Formula & Symmetry & System & Method & Remark & Result \\
\hline
GaMnNiZr & I-4m2 & - & ML-r²SCAN & - & predicted bandgap energy 0.00 eV \\
GaInHgSe$_{2}$S$_{2}$ & C2 & - & ML-r²SCAN & - & bulk modulus B$_{0}$ 33.8 GPa \\
amorphous La1O1.09N0.27 on GaP & - & - & ML-r²SCAN with hybrid band edges & a learned potential made the glass; this method failed a lab check & electron tunneling barrier 0.57 eV \\
Pd$_{3}$TiZr$_{2}$ & Imma & - & ML-r²SCAN, quasi-harmonic to first order & - & r²SCAN orientation-averaged coefficient of linear thermal expansion at 300 K 10.0 ppm/K \\
V$_{2}$SnO$_{7}$ & P2$_{1}$3 & - & ML-r²SCAN & - & m$_{e}$* 5.3 mₑ \\
a-Ge–Sb–Se (51 at.% Ge, 18 at.% Sb and 31 at.% Se) & - & - & ML-r²SCAN+rVV10 & a learned potential made the glass & density 5.18 g cm⁻³ \\
Ir$_{4}$Cu$_{3}$ZnO$_{12}$ & Im-3 & Cu_Ir + Ir_Cu antisite pair, charge: 0 & ML-r²SCAN & - & formation energy of a pair of neighbouring anti-site defects 0.98 eV \\
Ti$_{2}$PS$_{10}$(101) & P2$_{1}$2$_{1}$2 & - & ML-r²SCAN & - & surface energy γ 0.14 J m-2 \\